Surrogate-model predictions

| Compound | Method | Remark | W$_{sep}$ [J/m2] |
|---|---|---|---|
| Fm-3m Rh$_2$P (100)/Fm-3m LiF (100) interface | ML-r²SCAN+rVV10 | this method failed a lab check: work of separation | 1.1 |
| Pm-3m LaCd(110) on P4/nmm ZrSiS(001) | ML-r²SCAN+rVV10 | - | 1.4 |
| Fm-3m Ac(110) on P-6m2 InSe(0001) | ML-r²SCAN+rVV10 | this method failed a lab check: work of separation | 1.9 |
| Pm-3m YbHg (100)/Pm-3m VTc (111) interface | ML-r²SCAN+rVV10 | - | 2.9 |
| Pnma Mg2SiO4(100) on P42/mnm MnF2(100) | ML-r²SCAN+rVV10 | - | 0.8 |
| Pm-3m MgAu (110)/I4$_1$md TaP (103) interface | ML-r²SCAN+rVV10 | - | 1.6 |
| Cmcm TaB (010)/I4/mcm W$_5$Si$_3$ (110) interface | ML-r²SCAN+rVV10 | - | 5.2 |
| P4$_2$/n Hf$_3$Ge (100)/P4/nmm WO$_3$ (001) interface | ML-r²SCAN+rVV10 | this method failed a lab check: work of separation | 3.9 |